crystal, method, work of separation without relaxation [J m⁻²]
monolayer WSSe (S side down) on Ti2CCl2, ML-r2SCAN+rVV10, 0.29
Pd(111)/ML Sb₂Te₃, ML-r2SCAN+rVV10, 1.89
IrO₂(110)/ML SnSe, ML-r2SCAN+rVV10, 2.49
Fe(110)/ML ZrSe₂, ML-r2SCAN+rVV10, 1.62
CoSi₂(110)/ML arsenene, ML-r2SCAN+rVV10, 1.34
Sn(101)/ML MoSi₂N₄, ML-r2SCAN+rVV10, 0.29
Cu(100)/ML MoSi₂N₄, ML-r2SCAN+rVV10, 0.50
monolayer GaTe on VS2, ML-r2SCAN+rVV10, 0.27
graphite/ML TiS₃, ML-r2SCAN+rVV10, 0.33
Ca₂N/ML SnSe, ML-r2SCAN+rVV10, 2.29
Ag(110)/ML ZrS₂, ML-r2SCAN+rVV10, 0.92
monolayer GaS on NiSi2(111), ML-r2SCAN+rVV10, 0.30
monolayer HfSe2 on Cr(110), ML-r2SCAN+rVV10, 1.88
Sb(011̄2)/ML MoTe₂, ML-r2SCAN+rVV10, 0.37
1T-TaSe₂/ML α-In₂Se₃ (octahedral In down), ML-r2SCAN+rVV10, 0.26
Pt(100)/ML SnO, ML-r2SCAN+rVV10, 2.82
Ni(100)/ML ZrSe₂, ML-r2SCAN+rVV10, 1.55
ZrSiS/ML PbI₂, ML-r2SCAN+rVV10, 0.23
Sb(011̄2)/ML HfS₂, ML-r2SCAN+rVV10, 0.34
monolayer WSe2 on Ti(10-11), ML-r2SCAN+rVV10, 1.86
Au(100)/ML TiS₃, ML-r2SCAN+rVV10, 0.71
NiSi₂(110)/ML SnS, ML-r2SCAN+rVV10, 0.62
Td-WTe₂/ML α-In₂Se₃ (octahedral In down), ML-r2SCAN+rVV10, 0.27
NbSe₂/ML MoS₂, ML-r2SCAN+rVV10, 0.30
monolayer BiOBr on Au(111), ML-r2SCAN+rVV10, 0.39
TiSe₂/ML Bi₂Te₃, ML-r2SCAN+rVV10, 0.25
Sb(011̄2)/ML SnSe₂, ML-r2SCAN+rVV10, 0.38
monolayer GeS on Zr(0001), ML-r2SCAN+rVV10, 5.23
Cr(110)/ML PdSe₂, ML-r2SCAN+rVV10, 4.90
graphite/ML BiOBr, ML-r2SCAN+rVV10, 0.26
monolayer PtS2 on Al(100), ML-r2SCAN+rVV10, 0.82
Cr(110)/ML PtSe₂, ML-r2SCAN+rVV10, 2.25